Estimates, from a fitted model

# ML-estimated band gap E_g [electron volts]; ML-estimated static dielectric constant ε_s; ML-estimated Debye temperature [K]
CaCoGe1.25Ti0.75O6, 2.36 18 500
Rb0.6K0.4Br (rubidium potassium bromide), 6.89 4.9 140
Mn0.85Zn0.15GeN2, 2.69 12 530
Tl2CoI3 (thallium cobalt iodide), 1.66 14 100
Ga0.98In0.02Se (gallium indium selenide), 2.07 10 210
MnBa2Si2S6O, 3.58 9 270
scandium iodide, 2.76 7.4 130
Ba4Re2NiO12 (barium rhenium nickel oxide), 2.19 18 330
Bi2Se2.55O0.45, 0.42 150 170
Mg2.75Sr0.25Sb2 (magnesium strontium antimonide), 0.89 21 250
MnBi2S4, 0.82 38 190
CsNO2F2, 4.62 4.5 150
K2Yb2Sn3O10 (potassium ytterbium tin oxide), 3.58 15 450
orthorhombic tellurium dichloride (space group Pnma, no. 62), 2.42 10 150
CsAlTe2, 2.76 7.6 110
Zn2YNaBr2O3, 4.81 9 260